Values estimated by a neural network for possibly hypothetical materials:

- trigonal LiThI6 (P-31m): ML-r²SCAN+rVV10 me* 2.71 m_e